Surrogate-model predictions

Calculations on a film of Fm-3m Pd(111) on P6₃/mmc MoTe₂(0001) with ML-estimated r2SCAN+rVV10 (remark: this method failed a lab check: work of separation) yield an interface separation energy of 1.59 J/m^2.
With ML-estimated r2SCAN+rVV10, we obtain for a film of Pm-3m ScPt(111) on Pm-3m ThRh₃(100) an interface separation energy of 4.2 J/m^2.
Calculations on a film of P4/mmm TiAl(110) on Fm-3m Rb₂O(111) with ML-estimated r2SCAN+rVV10 (remark: this method failed a lab check: work of separation) yield an interface separation energy of 0.43 J/m^2.
With ML-estimated r2SCAN+rVV10, we obtain for the V(110)/C40-structured TaSi₂(10−11) interface (remark: this method has passed no lab check, and failed one on pairs that react) a work of interfacial separation per unit area of 4.4 J/m^2.
Calculations on La(111) on NbSi2(0001) (C40 structure) with ML-estimated r2SCAN+rVV10 (remark: this method has passed no lab check, and failed one on pairs that react) yield a work of interfacial separation per unit area of 2.87 J/m^2.
Calculations on a film of P4₂/mnm IrO₂(101) on Pm-3m MgPd(110) with ML-estimated r2SCAN+rVV10 yield an interface separation energy of 2.81 J/m^2.
Calculations on Im-3m Li(100) on Fddd TiSi2(010) with ML-estimated r2SCAN+rVV10 yield an interface separation energy of 1.87 J/m^2.
With ML-estimated r2SCAN+rVV10, we obtain for a film of Pm-3m TmIn₃(100) on P4/mmm MnPt(110) an interface separation energy of 2.78 J/m^2.